Approximate values from a learned model for known or invented materials

ML-r2SCAN gives Ag8BaCu2Pd4Ta [I4/mmm, tetragonal] an ε_2^inter(1.25 eV) of 30.0.
ML-r2SCAN gives GaGeLa5Mg5Sn8 [R-3m, rhombohedral] an ε_2^inter(1.25 eV) of 24.2.
ML-r2SCAN gives B2GaSr2Ti [P6_3/mmc, hexagonal] an ε_2^inter(1.25 eV) of 16.2.
ML-r2SCAN gives CoSrZn [Imma, orthorhombic] an ε_2^inter(1.25 eV) of 27.2.
ML-r2SCAN gives Mn2NiSc [I4/mmm, tetragonal] an ε_2^inter(1.25 eV) of 27.0.
ML-r2SCAN gives ordered Hf0.625Ti0.375 [P4/mmm, tetragonal] an ε_2^inter(1.25 eV) of 32.9.
ML-r2SCAN predicts that In2Pt2ScZn2 [R-3m, rhombohedral] has an ε_2^inter(1.25 eV) of 21.5.
ML-r2SCAN predicts that La7Ni13Rh7Sb7Ta14 [Pmm2, orthorhombic] has an ε_2^inter(1.25 eV) of 25.5.
ML-r2SCAN predicts that LaRh2Pt3 [Cmmm] has an ε_2^inter(1.25 eV) of 41.7.
ML-r2SCAN predicts that La2SnN [R-3m] has an ε_2^inter(1.25 eV) of 20.7.
ML-r2SCAN gives Ge3La2MgPd4 [P-4m2, tetragonal] an ε_2^inter(1.25 eV) of 19.3.
ML-r2SCAN gives PdSn6Sr2 [Amm2, orthorhombic] an ε_2^inter(1.25 eV) of 21.9.